Surrogate-model predictions

| formula | theory | remark | result |
|---|---|---|---|
| orthorhombic LaInO3(100) with a half-Heusler NbFeSb(110) overlayer | estimated r²SCAN+rVV10 | - | interface separation energy 2.21 J m-2 |
| Fm-3m Ir(100) on R-3m MgAl2Se4(0001) | estimated r²SCAN+rVV10 | this method failed a lab check: work of separation | interface separation energy 1.13 J m-2 |
| I-42d SiO2(001) on R3m Sb2TeSe2(0001) | estimated r²SCAN+rVV10 | - | interface separation energy 0.53 J m-2 |
| cubic ZrN(100) with a tetragonal Zr2Ni(101) overlayer | estimated r²SCAN+rVV10 | - | interface separation energy 2.87 J m-2 |
| orthorhombic Y3Ge5(001) with a cubic ScSe(100) overlayer | estimated r²SCAN+rVV10 | - | interface separation energy 1.07 J m-2 |
| rhombohedral LiPb(11-20) with a tetragonal TiAl(001) overlayer | estimated r²SCAN+rVV10 | - | interface separation energy 2.44 J m-2 |
| P63/mmc V2AlC(0001) on Fm-3m Ir(110) | estimated r²SCAN+rVV10 | - | interface separation energy 6.21 J m-2 |
| Fd-3m YRh2(111) on P21/m ZrSe3(001) | estimated r²SCAN+rVV10 | this method failed a lab check: work of separation | interface separation energy 2.13 J m-2 |
| Pm-3m Ti3InN(111) on R-3m Sb2Te3(0001) | estimated r²SCAN+rVV10 | this method failed a lab check: work of separation | interface separation energy 1.78 J m-2 |
| interface between NiAl(110) and GaN(11−20) (wurtzite type) | estimated r²SCAN+rVV10 | this method failed its lab check | work of interfacial separation per unit area 1.63 J m-2 |
| cubic Cu3Au(100) with an orthorhombic TaNi3(001) overlayer | estimated r²SCAN+rVV10 | - | interface separation energy 3.8 J m-2 |
| NaCl-type NdTe(100) with a cubic LaNi2(111) overlayer | estimated r²SCAN+rVV10 | - | interface separation energy 1.44 J m-2 |